Note: every value here is a machine-learned estimate of the named method's result; none was calculated or measured. Some random noise has been added.

The ML-r2SCAN data give the dopant segregation energy (best interface site relative to the semiconductor interior, negative if the interface is preferred) for a substitutional arsenic atom at the buried interface of CoSi₂-covered Ge(110) (remark: an idealized interface) as -0.9 eV.
The table lists the ML-r2SCAN segregation energy (final minus initial energy as the dopant leaves the semiconductor interior for the best interface site) for the Mg/Si(100) heterointerface hosting the Se_Si substitutional defect (remark: an idealized interface) as about -3.1 eV.
This section concerns AuCu (relaxed from COD 9004223) on Si(100) with the Al_i defect at the interface (remark: an idealized interface), whose segregation energy (dopant energy at the best interface site minus that inside the semiconductor) in ML-r2SCAN is -2.0 eV.
Using ML-r2SCAN, we find that the interface segregation energy (referenced to the dopant inside the semiconductor, negative if the best interface site attracts it) for interstitial scandium located at the Si(100)/PtGe₂ boundary (remark: an idealized interface) is -3.1 eV.
